Estimates only: a machine-learned model predicted what each named method would give, and no value below is a calculation or measurement. Some random noise has been added.

With the ML-estimated DFT (r2SCAN) functional, the relaxed interfacial work of separation for Ta-terminated TaN(10-12) (tungsten carbide structure) covered first with C at an areal density of 9.4 nm^-2 and then with Ag(111) (remark: not checked against measurements) works out to 1.42 J/m2.
For reference, the ML-estimated r²SCAN+rVV10 relaxed work of adhesion for HfO2(111) (baddeleyite structure) covered first with Zr at 8.2 atoms per nm² and then with Cu(111) (remark: this method failed a lab check: a work of adhesion's change between two substrates) is 2.48 J/m2.
For a system consisting of fluorine at the oxygen position complexed with selenium at the oxygen position in bixbyite diindium trioxide (Ia-3), the ML-estimated hybrid DFT (HSE06) pair binding energy (> 0 is attractive) for neutral pair from neutral constituents is 0.4 eV.
For Pt_{Si}-Mnᵢ in Si (elemental silicon), the binding energy (> 0 is attractive) for neutral pair from neutral constituents expected from ML-estimated hybrid DFT (HSE06) is 2.1 eV.
The relaxed interfacial work of separation that ML-estimated r²SCAN+rVV10 assigns to the Pd(111)-on-La2O3(0001) (A-type sesquioxide type) interface carrying F impurities at 7.5e14 cm⁻² (remark: this method failed a lab check: a work of adhesion's change between two substrates) is 2.24 J/m2.
At the ML-estimated hybrid DFT (HSE06) level, the E<sub>b</sub> (neutral pair from neutral constituents, energy cost of separating the pair) for a Cu–Si defect pair (Cu<sub>i</sub>–Si<sub>O</sub>) in beta-gallium oxide is 0.61 eV.
Note on Pb(111) on Ti-terminated Ti2AlC(0001) (211 MAX type) with S at an areal density of 4.1 nm^-2 where the two meet (remark: not checked against measurements): relaxed work of separation (impurity left on the energetically preferred surface) with ML-estimated DFT (r2SCAN) is 0.7 J/m2.
Going by ML-estimated hybrid DFT (HSE06), the defect binding energy (pair and separate parts all uncharged, positive means bound) for In substituting for Te and the Al-on-Te substitution side by side in 1L MoTe2 should be 0.7 eV.
If you need the relaxed adhesion energy (work per area to split the interface, minimized over which surface keeps the impurity) for a layer of Fe(110) on a substrate of NiGe(210) (MnP type) with C impurities at 1.1e15 cm⁻² sandwiched between them (remark: this method has passed no lab check, and failed one on pairs that react), ML-estimated r²SCAN+rVV10 gives 1.68 J/m2.
ML-estimated DFT (r2SCAN) puts the segregation energy (energy change on moving the dopant from inside the semiconductor to its most stable interface site) for P occupying one Si site at the Y3Au2/SiGe(001) interface (remark: an idealized interface) at -1.71 eV.
When the Ru_i defect at the interface between Pt2Ge (Fe2P type) and Si(001) (remark: an idealized interface) is treated with ML-estimated DFT (r2SCAN), the bulk-to-interface segregation energy is -2.4 eV.
Evaluating the complex binding energy (positive means attraction) for neutral defects for the (Na_Ge–Ni_i) defect complex in zinc blende SiGe (alloy in an ordered configuration) with ML-estimated hybrid DFT (HSE06) gives 2.2 eV.
The entry for substitutional Mg on the Ge site in the interfacial region of a-TiZrO4/Ge(001) (remark: an idealized interface; a learned potential made the glass) records the ML-estimated DFT (r2SCAN) best-site segregation energy as -2.7 eV.
In this work, the binding energy (positive if they attract) (between neutral defects) for a selenium substitutional on silicon next to a nickel substitutional on silicon (Se_Si–Ni_Si) in zinc-blende SiGe (modeled as an ordered alloy) at the ML-estimated hybrid DFT (HSE06) level is 1.7 eV.
We consider interstitial W at the interface between a-Ga0.9Al0.1O1.5 and Si(001) (remark: an idealized interface; a learned potential made the glass), for which the ML-estimated DFT (r2SCAN) dopant segregation energy (best interface site relative to the semiconductor interior, negative if the interface is preferred) is -0.07 eV.
Q: What is the ML-estimated DFT (r2SCAN) relaxed separation work (lower of the values for leaving the impurity on the film or on the substrate) for the NiAl(110)/ReB2(10-10) (rhenium diboride type) boundary decorated with 4.6 atoms/nm² of O (remark: not checked against measurements)? A: 2.14 J/m2.
This section concerns substitutional Se on the Si site where Sc2Pt meets Si(110) (remark: an idealized interface), whose dopant segregation energy in ML-estimated DFT (r2SCAN) is -1.97 eV.
